Machine-learning estimates for materials that may not exist:

crystal	symmetry	case	method	result
Sr6MgPo2Ge3 (001) surface	Pnma, no. 62	-	an ML model of the study of adsorption in HSE06+D4 (starting from r2SCAN's structures)	adsorption energy E_ads of OH calculated using HSE06 with the D4 dispersion correction -1.4 eV
La2CrN4 (001) surface	Pnma, no. 62	from the bulk band edges	ML-r2SCAN	ionisation energy 3.6 eV